# ML estimates

[ML-DFT (r2SCAN)] Sc4Ti12CdN9O5 in P1: shear modulus = 126 GPa
[ML-r2SCAN+rVV10] Sr2Lu2BiTe2Se in R-3m: shear modulus = 31.9 GPa
[ML-DFT (r2SCAN)] Ti4In3W2O12 in I4_1/a: shear modulus = 48.9 GPa
[ML-DFT (r2SCAN)] CaNi3Ga2 in P6_3/mmc: shear modulus = 48.9 GPa
[ML-r2SCAN+rVV10] Sn3Bi in Pm-3m: shear modulus = 14.2 GPa
[ML-DFT (r2SCAN)] Nb10MnMg5 in I422: shear modulus = 45.6 GPa
[ML-DFT (r2SCAN)] BaSc5HgBiP2 in P3m1: shear modulus = 32.5 GPa
[ML-DFT (r2SCAN)] Cd6Pd5HfBr36 in Cc: shear modulus = 5.7 GPa